Crystal, Symmetry, Theory, Plasma frequency along the direction where it is lowest [eV]
Ca2Ir4Ga3Sb, P-4m2, ML-DFT (r2SCAN), 2.55
La3Mn2Cu3, Cmcm, ML-DFT (r2SCAN), 1.58
Sc2Ta2Nb2Ga3C3, P1, ML-DFT (r2SCAN), 1.89
Ba2RhNb2, P-3m1, ML-DFT (r2SCAN), 1.41
Ca2Ni4Sn3Ge, P-4m2, ML-DFT (r2SCAN), 3.32
NbZn3, Pmmm, ML-DFT (r2SCAN), 3.51
IrSnGa2, P4/mmm, ML-DFT (r2SCAN), 5.44
Sr2AuS, Cmcm, ML-r²SCAN+rVV10, 1.05
Tb9MgZn2Sb3, Pm, ML-DFT (r2SCAN), 1.16
Ti2CAl3, P1, ML-DFT (r2SCAN), 1.74
TaPdCoCu, I-4m2, ML-DFT (r2SCAN), 3.34
Mg2Pd9Pb, P4/mmm, ML-DFT (r2SCAN), 3.60
Sc12ZnAgSn2Rh2, I4mm, ML-DFT (r2SCAN), 1.16
Tb2Co2Al, Immm, ML-DFT (r2SCAN), 2.27
Ho3Sc3Mn4Bi2Sb, R3, ML-DFT (r2SCAN), 1.02
BaRu4Au6, I-42m, ML-DFT (r2SCAN), 1.87
Ca2Au7Sn, P-4m2, ML-DFT (r2SCAN), 4.06
In2Zr4RhGe3, P-4m2, ML-DFT (r2SCAN), 1.78
Co6MnRh, Cmmm, ML-DFT (r2SCAN), 5.45
CoNi9, Cmcm, ML-DFT (r2SCAN), 6.09
Y3Ni2Cu3, Cmcm, ML-DFT (r2SCAN), 2.40
BaAuScSn2, I-4m2, ML-DFT (r2SCAN), 1.81
ordered Ca0.5Ba0.5Zn5, Pmmm, ML-DFT (r2SCAN), 4.59
V3Ir3Pt7Rh2, C2/m, ML-DFT (r2SCAN), 2.90